Crystal & Space group & Method & Estimated energy gap [eV] \\
\hline
Ba6Ca2Ru3TaO18 & P3m1 & ML-HSE & 2.34 \\